* triclinic Ba6 Br2 Cl24 Mg7 (#2): ML-r2SCAN+rVV10 average lattice thermal conductivity κ_L at 300 K without isotope scattering (Boltzmann transport equation, r2SCAN) 0.6 W m-1 K-1
* monoclinic Al4 As5 In1 Te1 Zn1 (#7), 300 K: ML-r2SCAN+rVV10 isotope-pure lattice thermal conductivity (LTC) 14 W m-1 K-1
* Tb2Cu(SO4)2(TeO3)2 (P-1), at 300 K: ML-r2SCAN+U isotope-pure lattice thermal conductivity (LTC) 2.2 W m-1 K-1
* triclinic Cd1 Ga2 N4 Sn1 (#1): ML-r2SCAN+rVV10 average lattice thermal conductivity κ_L at 300 K without isotope scattering (Boltzmann transport equation, r2SCAN) 40 W m-1 K-1
* triclinic Al1 Cu6 Ge3 Sb1 Te12 (#1), 300 K: ML-r²SCAN isotope-pure lattice thermal conductivity (LTC) 4 W m-1 K-1
* orthorhombic Ho3 O12 Sb1 V2 (#20), 300 K: ML-r²SCAN isotope-pure lattice thermal conductivity (LTC) 2.7 W m-1 K-1
* rhombohedral Ge3 O16 Sr9 Ti2 (#166), 300 K: ML-r²SCAN isotope-pure lattice thermal conductivity (LTC) 2.0 W m-1 K-1
* NaTh2N3 (R3), at 300 K: ML-r²SCAN isotope-pure lattice thermal conductivity (LTC) 5 W m-1 K-1
* monoclinic Au7 Bi1 K3 Rb3 S8 (#8), 300 K: ML-r2SCAN+rVV10 isotope-pure lattice thermal conductivity (LTC) 0.4 W m-1 K-1
* Ga4Si3O12 (Pnma): ML-r²SCAN average lattice thermal conductivity κ_L at 300 K without isotope scattering (Boltzmann transport equation, r2SCAN) 6 W m-1 K-1
* trigonal Ba1 Ge1 O8 P2 (#147), 300 K: ML-r²SCAN isotope-pure lattice thermal conductivity (LTC) 4 W m-1 K-1
* monoclinic Al2 La1 Mg1 N6 Sn1 Y1 (#4): ML-r2SCAN+rVV10 average lattice thermal conductivity κ_L at 300 K without isotope scattering (Boltzmann transport equation, r2SCAN) 8 W m-1 K-1
* cubic Ga4 N3 P1 (#215): ML-r²SCAN average lattice thermal conductivity κ_L at 300 K without isotope scattering (Boltzmann transport equation, r2SCAN) 125 W m-1 K-1
* triclinic Ni1 P6 Zn2 (#2), 300 K: ML-r²SCAN isotope-pure lattice thermal conductivity (LTC) 9 W m-1 K-1
* Zn5Se4S (I-4), temperature: 300: ML-r²SCAN average lattice thermal conductivity κ_L at 300 K without isotope scattering (Boltzmann transport equation, r2SCAN) 17 W m-1 K-1
* monoclinic Ba1 Gd2 S4 (#4), 300 K: ML-r2SCAN+rVV10 isotope-pure lattice thermal conductivity (LTC) 2.0 W m-1 K-1
* rhombohedral gadolinium aluminate (#161): ML-r2SCAN+rVV10 average lattice thermal conductivity κ_L at 300 K without isotope scattering (Boltzmann transport equation, r2SCAN) 9 W m-1 K-1
* monoclinic C13H16S5 (#4), temperature: 300: ML-r²SCAN average lattice thermal conductivity κ_L at 300 K without isotope scattering (Boltzmann transport equation, r2SCAN) 1.1 W m-1 K-1
* orthorhombic Bi3 Mn1 Sb5 Se13 (#62): ML-r2SCAN+rVV10 average lattice thermal conductivity κ_L at 300 K without isotope scattering (Boltzmann transport equation, r2SCAN) 0.7 W m-1 K-1
* trigonal Hg1 O4 Tm2 Zn1 (#165), 300 K: ML-r²SCAN isotope-pure lattice thermal conductivity (LTC) 5 W m-1 K-1
* cubic Cd1 H2 (#225), 300 K: ML-r²SCAN isotope-pure lattice thermal conductivity (LTC) 9 W m-1 K-1
* hexagonal Cr3 O8 Zn2 (#186), 300 K: ML-r2SCAN+U isotope-pure lattice thermal conductivity (LTC) 8 W m-1 K-1
* Sc(NO3)3 (P21/c), at 300 K: ML-r²SCAN isotope-pure lattice thermal conductivity (LTC) 0.9 W m-1 K-1
* monoclinic Al1 Ba4 Ga1 Na2 S8 (#4), 300 K: ML-r2SCAN+rVV10 isotope-pure lattice thermal conductivity (LTC) 0.8 W m-1 K-1
* rhombohedral Ag1 Fe3 H6 O14 Se2 (#166), 300 K: ML-r2SCAN+U isotope-pure lattice thermal conductivity (LTC) 1.5 W m-1 K-1
* Ca2SnO4 (Pmc21), at 300 K: ML-r²SCAN isotope-pure lattice thermal conductivity (LTC) 5 W m-1 K-1
* rhombohedral Ge3 Ni6 O24 Si3 V4 (#160), 300 K: ML-r2SCAN+U isotope-pure lattice thermal conductivity (LTC) 9 W m-1 K-1
* cubic Nb1 O6 Rb2 Sb1 (#225), temperature: 300: ML-r²SCAN average lattice thermal conductivity κ_L at 300 K without isotope scattering (Boltzmann transport equation, r2SCAN) 14 W m-1 K-1
* ErPSe4 (C2/m), at 300 K: ML-r2SCAN+rVV10 isotope-pure lattice thermal conductivity (LTC) 1.3 W m-1 K-1
* tetragonal As4 Si1 Sn1 Zn2 (#82), 300 K: ML-r2SCAN+rVV10 isotope-pure lattice thermal conductivity (LTC) 16 W m-1 K-1
* monoclinic Hf3 Li1 N3 O3 Sr1 (#4), 300 K: ML-r²SCAN isotope-pure lattice thermal conductivity (LTC) 5 W m-1 K-1
* monoclinic Cu2 Na2 O3 (#12): ML-r²SCAN average lattice thermal conductivity κ_L at 300 K without isotope scattering (Boltzmann transport equation, r2SCAN) 6 W m-1 K-1